Rough figures, taken from calculations and perturbed at random

Interstitial F in monoclinic ZrO2 [P21/c] was studied in approximate HSE06 (remark: the host may rearrange around F_i(0); F_i can rearrange into a lower defect), where its acceptor level (0/-1) above E$_{v}$ equals 0.98 eV.
Within approximate HSE06, N on O's site next to Ti on Hf's site in HfO2 [Pca21] is found to have a triple acceptor level (-2/-3) above E$_{v}$ of 5.85 eV.